# Predictions of a model fitted to DFT for possibly hypothetical materials (not simulated directly)

We ran ML-DFT-HSE06 on La2RuIr5 (P-3m1) and found that its estimated band gap is 0.00 eV.